Estimates, from a fitted model

For each compound: ML-estimated atomic volume [Å³]; ML-estimated melting point [kelvin]; ML-estimated bulk modulus [GPa]; ML-estimated room-temperature thermal conductivity [W/(m K)]; ML-estimated Debye temperature [kelvin]
IMn2P, 23.7 1166 35.1 2.41 204
PdRu, 14.10 1874 239 84 406
CaMnAsF, 18.25 1473 58 4.57 326
Ho2Au5Cl0.2F20.8, 15.39 634 23.1 1.19 175
Na3Y0.96Fe0.04B2O6, 11.91 1469 78 2.27 473
H6Na4O6Sr, 11.11 720 26.7 2.48 368
NiPS3Tl, 21.1 924 31.0 1.33 203
GaB3H7O2, 10.55 390 11.2 2.45 292